ML-r²SCAN predicts that Al₂InZr (space group I4/mmm) has a lowest plasmon of 15 eV.

ML-r²SCAN gives Au₁₂PtPd₃ (space group P4/mmm) a lowest plasmon of 24 eV.

ML-r²SCAN gives PrNd₃Ge₈Pd₄ (space group Cmcm) a lowest plasmon of 15 eV.

ML-r²SCAN gives Pt₈Rh₃Yb₃ (space group Immm) a lowest plasmon of 15 eV.

ML-r²SCAN gives HfZr3 (space group Pmmn) a lowest plasmon of 9 eV.

ML-r²SCAN predicts that RuMoNb₄ (space group P4/mmm) has a lowest plasmon of 11 eV.

ML-r2SCAN+rVV10 gives Au₈Pd₂InAl₄Sr₄ (space group Amm2) a lowest plasmon of 11 eV.

ML-r²SCAN predicts that PtTmSi₂ (space group Immm) has a lowest plasmon of 18 eV.

ML-r²SCAN gives Zn₂Pt₉Ca (space group I4₁/amd) a lowest plasmon of 19 eV.

ML-r²SCAN gives In₆Cd₃Sc₂Mg (space group P3̄1m) a lowest plasmon of 11 eV.

ML-r²SCAN predicts that ZnPd₂YLa (space group Imm2) has a lowest plasmon of 12 eV.

ML-r²SCAN predicts that SnFe₂Sc₂ (space group Cmmm) has a lowest plasmon of 14 eV.

ML-r²SCAN gives Zr₂ScGe₂ (space group P4/mbm) a lowest plasmon of 17 eV.

ML-r²SCAN predicts that Au₆Zn₃Sc₈Tb (space group Pmm2) has a lowest plasmon of 13 eV.

ML-r²SCAN gives Zr₂Ge₃ (space group P3̄1c) a lowest plasmon of 18 eV.

ML-r2SCAN+rVV10 predicts that RhMoZr₂ (space group Fm3̄m) has a lowest plasmon of 11 eV.

ML-r²SCAN gives Rh₆Zn₂ScLa₃ (space group P4̄3m) a lowest plasmon of 11 eV.

ML-r²SCAN gives Ta₄GaTe₈ (space group F4̄3m) a lowest plasmon of 19 eV.

ML-r²SCAN gives Ca3La6Pt8Au12 (space group Pmm2) a lowest plasmon of 11 eV.

ML-r²SCAN gives Bi₃PbLa₄ (space group Pm3̄m) a lowest plasmon of 11 eV.

ML-r²SCAN predicts that Y2IrCu3Sn4 (space group P-4m2) has a lowest plasmon of 14 eV.

ML-r²SCAN predicts that Cu₂Pd₉Rh (space group P4/mmm) has a lowest plasmon of 8 eV.

ML-r²SCAN predicts that Cu₂Sc₃Sb₄ (space group Fdd2) has a lowest plasmon of 16 eV.

ML-r²SCAN gives Ga₂Mg₃Al (space group C2/m) a lowest plasmon of 13 eV.